ML estimates for possibly hypothetical materials

* Pb2Ta2O7 (space group #15), V_O^× center, O-rich: ML-DFT (r2SCAN) formation enthalpy 4.9 eV
* LiScP (space group #189), V_Sc^× center, Sc-rich: ML-r2SCAN+rVV10 formation enthalpy 2.2 eV
* Na2AgAs (space group #194), V_Ag^× center, Ag-rich: ML-DFT (r2SCAN) formation enthalpy 0.4 eV
* AgCu(SO4)2 (space group #148), V_Ag^× center, Ag-rich: ML-DFT (r2SCAN) formation enthalpy 2.2 eV
* Ti5Nb3SnO (space group #20), V_Nb^× center, Nb-rich: ML-DFT (r2SCAN) formation enthalpy 2.5 eV
* Sr9Ca2Zn4O14 (space group C2/m), neutral O vacancy, O-rich: ML-DFT (r2SCAN) formation enthalpy 4.8 eV
* Bi6GaSe5 (space group #12), V_Ga^× center, Ga-rich: ML-r2SCANh formation enthalpy 0.1 eV
* BeIn2SiS4 (space group P-1), neutral Be vacancy, Be-rich: ML-DFT (r2SCAN) formation enthalpy 2.9 eV
* Al18Zn3Rh (space group #10), V_Al^× center, Al-rich: ML-DFT (r2SCAN) formation enthalpy 0.3 eV
* Ba2SrIr (space group #71), V_Sr^× center, Sr-rich: ML-DFT (r2SCAN) formation enthalpy 1.7 eV
* V3Mo2Au (space group #123), Vac_Mo^× center, Mo-rich: ML-DFT (r2SCAN) formation enthalpy 2.6 eV
* La3Sc2S7 (space group #12), V_S^× center, S-rich: ML-r2SCAN+rVV10 formation enthalpy 4.4 eV